Surrogate-model predictions

formula & space group & system & method & result \\
\hline
α-quartz SiO2 & P3221 & one Sr atom in place of a host Si atom directly beside substitutional C on the Si site & ML-estimated HSE06 & binding energy in the neutral charge state 1.93 eV \\
sinoite (Si2N2O) & - & complex of substitutional Al on the Si sublattice and substitutional Ta on the Si sublattice & ML-predicted HSE06 & binding energy (positive if they attract) (between neutral defects) 4.43 eV \\
4H-SiC & P6$_{3}$mc & beryllium on the silicon site neighboring vanadium on the silicon site & ML-predicted hybrid DFT (HSE06) & binding energy (Be$_{Si}$ (q = -1) + vanadium$_{Si}$ (q = +1) ⇌ (Be$_{Si}$-vanadium$_{Si}$) (q = 0), isolated defects minus complex) 0.72 eV \\
SiGe, ordered as zinc blende (the real alloy is random) & - & Sn on the Si sublattice immediately neighbouring a single C atom replacing Ge & ML-estimated HSE06 & binding energy of the pair in charge state 0 0.4 eV \\
α-Al2O3 & - & extra, interstitial Na atom beside Y at an Al site & estimated HSE06 & association energy for Y_Al(0) + Na_i(+1) → Y_Al–Na_i(+1) 0.14 eV \\
baddeleyite-type HfO2 & - & Fe at an interstitial site paired with Ta occupying one Hf site at nearest-neighbour distance & estimated HSE06 & binding energy (Fermi level at the conduction band's bottom) 0.23 eV \\
cubic BN & - & F_i-H_i pair & estimated HSE06 & binding energy of the neutral pair 4.95 eV \\
beta-Ga2O3 & C2/m & P_Ga-S_O pair & ML-predicted HSE06 & binding energy of the 0 complex 0.33 eV \\
wurtzite ZnO & - & N on O's site next to Re on Zn's site & surrogate HSE06 & energy gain upon N_O(0) + Re_Zn(+2) → N_O–Re_Zn(+2) 2.05 eV \\
anatase (TiO2) & - & vacancy left by a missing Ti atom adjacent to Si on the Ti sublattice & ML-predicted HSE06 & binding energy of the neutral pair 0.56 eV \\
β-Si3N4 & - & In_Si substitution next to an O atom occupying a N site & ML-estimated HSE06 & binding energy (positive if they attract) (In_Si(-1) + O_N(-1) → In_Si–O_N(-2)) 0.2 eV \\
cubic Y$_{2}$O$_{3}$ & - & Hf-for-Y substitution adjacent to interstitial vanadium & estimated hybrid DFT (HSE06) & association energy for (Hf$_\text{Y}$-vanadium$_\text{i}$)$^{••}$ formed from Hf$_\text{Y}^{•}$ + vanadium$_\text{i}^{•}$ (positive means attraction) -0.02 eV \\
HfZrO4 & Pc & Ti on the Hf sublattice adjacent to one Cr atom in an interstitial position, an ordered alloy & surrogate HSE06 & binding energy when E_F lies at the conduction band's bottom -0.09 eV \\
wurtzite GaN & - & Li_Ga-Sr_Ga pair & ML-predicted HSE06 & defect-pair binding energy for Li_Ga(-2) + Sr_Ga(-1) → Li_Ga–Sr_Ga(-3) -0.73 eV \\
monoclinic ZrO2 & - & V_O-Ni_i complex & ML-predicted HSE06 & binding energy evaluated at the host's own trapped hole's level -1.04 eV \\
zircon-type HfSiO4 & - & interstitial K atom in the first coordination shell of As occupying one Si site & ML-predicted HSE06 & binding energy (positive if they attract) (between neutral defects) 3.96 eV \\
tetragonal SrTiO3 & - & F_O-Mo_Ti pair & surrogate HSE06 & binding energy associated with F_O(+1) + Mo_Ti(+1) → F_O–Mo_Ti(+2) -0.19 eV \\
rutile SnO2 & - & Ca_Sn substitutional defect directly beside the Mg_Sn substitutional defect & surrogate HSE06 & binding energy, neutral complex from neutral partners 1.79 eV \\
quartz-type GeO2 & - & nearest-neighbor pair of an extra, interstitial manganese atom and beryllium replacing a germanium atom & ML-estimated HSE06 & charge-neutral pair binding energy 6.31 eV \\
zinc-blende GaAs & - & Ga atom occupying an As site paired with an extra, interstitial F atom & estimated HSE06 & binding energy of the pair in charge state -3 -0.44 eV \\
silicon & - & Be at a site normally held by Si and one Sn atom in place of a host Si atom side by side & estimated HSE06 & energy released by the reaction Be_Si(-2) + Sn_Si(0) + h⁺ → Be_Si–Sn_Si(-1) 0.47 eV \\
wurtzite AlN & P63mc & complex of a Ga atom occupying an Al site and Nb replacing an Al atom & ML-estimated HSE06 & binding energy of the complex formed via Ga_Al(0) + Nb_Al(+1) → Ga_Al–Nb_Al(+1) 0.03 eV \\
InGaZnO4 & P2/m & interstitial sodium beside an extra, interstitial chromium atom, an ordered alloy & ML-predicted HSE06 & binding energy (positive if they attract) (Cr_i(+2) + Na_i(+1) → Cr_i–Na_i(+3)) -0.48 eV \\
diamond & - & Co_i defect immediately neighbouring the C monovacancy & ML-estimated HSE06 & energy released by the reaction v_C(-2) + Co_i(0) → v_C–Co_i(-2) 6.84 eV \\